{"formula": "BiPaSe4", "sg": "P2/m", "xc": "ML-r²SCAN+rVV10", "cohesive energy per atom [eV/atom]": 4.4}